trigonal Zr₂Ni₄MoO₁₃ (space group P-31m) | ML-r²SCAN | cohesive energy per atom: 5.57 eV atom⁻¹
hexagonal Nb₈Pt₂C₇ (space group P6₃mc) | ML-r²SCAN | cohesive energy per atom: 7.41 eV atom⁻¹
cubic Ta₃Ga (space group Pm-3m) | ML-r²SCAN | cohesive energy per atom: 6.79 eV atom⁻¹
AuInAs2 (space group P2/m) | ML-r²SCAN | cohesive energy per atom: 2.99 eV atom⁻¹